Q: What does ML-r2SCAN+rVV10 with HSE06 band edges give for Fm-3m HfC(100) on Pmn21 Cu2CdSiS4(010) (remark: this method failed a lab check)?
A: The electron barrier is 1.11 eV.

Q: What does ML-r2SCAN+rVV10 with HSE06 band edges give for P4/mbm YB4(001) on P-4m2 YGaP2(100) [zincblende (110)] (remark: this method failed a lab check)?
A: The electron barrier is 0.53 eV.

Task: estimate the ML-r2SCAN+rVV10 with HSE06 band edges result for the Fm-3m YH2(111)/Fm-3m K2Se(111) contact (remark: this method failed a lab check).
Answer: electron barrier 0.34 eV

Q: What does ML-r2SCAN+rVV10 with HSE06 band edges give for the Ccce AuSn4(110)/I4/mmm CsAuCl3(001) contact (remark: this method failed a lab check)?
A: The electron barrier is 0.09 eV.